Estimated by a model fitted to DFT

YSi(111)/AuZn(110) by estimated r2SCAN+rVV10 -> work of separation W_sep 2.15 J/m^2
hexagonal Co(10-10)/ScNiSb(100) by estimated r2SCAN+rVV10 (remark: this method failed a lab check: work of separation) -> work of separation W_sep 2.54 J/m^2